At the ML-r²SCAN level, InPr3O6 [R-3] (at 300 K) shows a thermal diffusivity α (lattice only) of 4.1 mm²/s.